Machine-learning estimates, not calculations

We ran estimated r²SCAN+rVV10 on the TiTc (100) [Pm-3m]/TaSb2 (10-1) [C2/m] interface and found that its work of separation per unit area is 2.71 J m⁻².

When the Ag3Sn (001) [Pmmn]/NiS (10-11) [R3m] interface is calculated with estimated r²SCAN+rVV10, the work of separation per unit area is 1.39 J m⁻².

When Sr (111) bonded to zircon-type YVO4 (110) is calculated with estimated r²SCAN+rVV10 (remark: this method failed a lab check: a work of adhesion's change between two substrates), the interface separation energy is 1.16 J m⁻².

We ran estimated r²SCAN+rVV10 on the NdSb (100) [Fm-3m]/Sc3InN (100) [Pm-3m] interface and found that its work of separation per unit area is 1.99 J m⁻².